# Predictions of a model fitted to DFT for possibly hypothetical materials

We ran ML-r2SCAN shifted to the HSE06 gap with spin–orbit coupling on InLiCsBr3 (P3_1, #144) and found that its RI at 589 nm (along c) is 1.97.